Surrogate-model predictions

Pm$\bar{3}$m TbMg(100) on a Fd$\bar{3}$m HfMo$_{2}$(111) substrate / surrogate r2SCAN+rVV10 / work of separation W$_{sep}$: 3.46 J/m^2
Fm-3m Au(110) on Pm-3n Nb3Te(100) / surrogate r2SCAN+rVV10 / work of separation W$_{sep}$: 3.36 J/m^2
I-4 ZnAl2Se4(001) on Cmcm AgCuS(010) / surrogate r2SCAN+rVV10 / work of separation W$_{sep}$: 1.12 J/m^2
P6/mmm CoSn(10$\bar{1}$0) on a P6$_{3}$mc AlN(11$\bar{2}$0) substrate / surrogate r2SCAN+rVV10 (remark: this method failed a lab check: work of separation) / work of separation W$_{sep}$: 1.76 J/m^2